Machine-learning estimates for known or invented materials (not simulated directly)

At the ML-r²SCAN shifted to the HSE06 gap level, Ba₂Li₂O₃ (C2/m) shows an index of refraction n for 589 nm light of 1.92.
According to ML-DFT-HSE06, the (0001) surface of MgSnO3 (R-3) (from the bulk band edges) has a CBM depth below vacuum of 2.40 eV.